{"compound": "bilayer of Cu2I(OH)3", "method": "ML-r2SCAN+rVV10", "remark": "this method failed a lab check", "interlayer separation energy [J/m2]": 0.606}
{"compound": "amorphous In20Sb9Se71", "method": "ML-r2SCAN+rVV10", "remark": "a learned potential made the glass", "gravimetric density [g cm⁻³]": 5.15}
{"compound": "orthorhombic Ga2InAuSr", "space_group": "Imm2", "system": "(010) slab", "method": "ML-r²SCAN", "E_surf [J/m2]": 0.83}
{"compound": "tetragonal Sn2GaTa5", "space_group": "I4/mcm", "method": "ML-r²SCAN", "remark": "without LO-TO splitting", "highest Γ-point phonon frequency [cm-1]": 290}
{"compound": "amorphous Ca57Ta43 oxynitride with 42% N", "method": "ML-r2SCAN+rVV10", "remark": "a learned potential made the glass", "gravimetric density [g cm⁻³]": 5.77}
{"compound": "hexagonal MgCuNi3S7", "space_group": "P63", "system": "neutral Mg monovacancy, at the Mg-rich extreme", "method": "ML-r²SCAN", "defect formation energy [eV]": 4.08}
{"compound": "monoclinic VBi2PRuO8", "space_group": "P21", "method": "ML-r2SCAN+U", "G-modulus [GPa]": 38.5}
{"compound": "ScCr2VO6", "space_group": "R3", "method": "ML-r2SCAN+U", "G-modulus [GPa]": 98}
{"compound": "Sc2Cr4O9", "space_group": "P1", "method": "ML-HSE", "predicted bandgap energy [eV]": 4.18}
{"compound": "rhombohedral Zr3LiSr2Te6", "space_group": "R-3m", "method": "ML-r2SCAN+rVV10", "E_form [eV atom⁻¹]": -1.30}
{"compound": "rhombohedral Ga2O3(01-12)/Os(10-11) interface, fit 3", "method": "ML-r2SCAN+rVV10", "remark": "this method failed a lab check", "work of interfacial separation [J/m2]": 2.60}
{"compound": "tetragonal NiSrTa2", "space_group": "P4/mmm", "method": "ML-r²SCAN", "Drude plasma energy ħΩ_p [eV]": 3.90}
{"compound": "VSe2–SnO monolayer interface", "method": "ML-r2SCAN+rVV10", "unrelaxed separation energy per unit area [J/m2]": 0.24}
{"compound": "KCoCuCl6", "space_group": "C2", "method": "ML-r2SCAN+U+rVV10", "effective mass (holes) [m₀]": 9.0}
{"compound": "orthorhombic Cu2AsSe2Te", "space_group": "Cmc21", "method": "ML-r2SCAN+rVV10", "predicted bandgap energy [eV]": 0.00}
{"compound": "tetragonal WU4C4", "space_group": "I4/m", "method": "ML-r²SCAN", "G-modulus [GPa]": 89}
{"compound": "triclinic OsSnF6", "space_group": "P-1", "method": "ML-HSE", "predicted bandgap energy [eV]": 2.20}
{"compound": "tetragonal NiCa2Ba4Ge4", "space_group": "I-4m2", "method": "ML-r²SCAN", "average linear thermal expansivity at T = 300 K [ppm/°C]": 16.8}
{"compound": "orthorhombic Cd3Te2S", "space_group": "Imm2", "system": "Cd-on-Te antisite, growth conditions most conducive to defect formation", "method": "ML-r2SCAN+rVV10 with HSE06 band edges", "remark": "further charges may be stable", "formation energy for EF in the middle of the band gap [eV]": 1.63}
{"compound": "orthorhombic lanthanum(III) oxide (La2O3)", "space_group": "Pbcn", "method": "ML-r2SCAN+rVV10", "E_form [eV atom⁻¹]": -3.69}
{"compound": "tetragonal V8Y7AsO32", "space_group": "I-4", "system": "O monovacancy", "method": "ML-DD-RSH-CAM", "remark": "further charges may be stable", "(0/-) level relative to the valence band maximum [eV]": 4.01}
{"compound": "solid solution of magnesium in aluminum at a temperature of 450 K", "method": "ML-r²SCAN", "Gibbs energy of GB segregation [eV]": -0.34}
{"compound": "rhombohedral LaTlTe2", "space_group": "R-3m", "method": "ML-HSE", "predicted bandgap energy [eV]": 1.41}
{"compound": "CaO(110) with a Zn(0001) overlayer", "method": "ML-r2SCAN+rVV10 with HSE06 band edges", "φBn [eV]": 1.87}
{"compound": "triclinic C6H5O4I3", "space_group": "P-1", "system": "(100) slab", "method": "ML-r2SCAN+rVV10", "ionization potential [eV]": 5.95}
{"compound": "VTc(100)/Cu2CdSiS4(010) interface", "method": "ML-r2SCAN+rVV10 with HSE06 band edges", "remark": "this method failed a lab check", "φBn [eV]": 1.17}
{"compound": "tetragonal distrontium titanate (Sr2TiO4)", "space_group": "I4/mmm", "system": "substitutional La impurity at the Sr site", "method": "an ML model of the study of a defect (r2SCAN, against HSE06's band edges, with one trapped carrier's self-interaction removed)", "remark": "further charges may be stable", "defect formation energy E_f (EF at midgap, most favorable chemical potentials) [eV]": -2.09}
{"compound": "tetragonal In6CaSr2O12", "space_group": "I-4", "method": "ML-r²SCAN", "effective mass (holes) [m₀]": 4.8}
{"compound": "amorphous Si0.41Hf0.36La0.23O1.885", "method": "ML-r2SCAN+rVV10", "remark": "a learned potential made the glass", "formation energy [eV atom⁻¹]": -3.44}
{"compound": "trigonal Mg2SrO3", "space_group": "P-3m1", "system": "interstitial Zn", "method": "an ML model of the study of a defect (r2SCAN, against HSE06's band edges)", "remark": "further charges may be stable", "defect formation energy E_f (EF at midgap, most favorable chemical potentials) [eV]": 2.58}
{"compound": "Ru(11-20)–α-In2Se3 monolayer (octahedral In down) interface", "method": "ML-r2SCAN+rVV10", "unrelaxed separation energy per unit area [J/m2]": 4.66}
{"compound": "orthorhombic Au4Ca4Ba3", "space_group": "Immm", "method": "ML-r²SCAN", "G-modulus [GPa]": 10.2}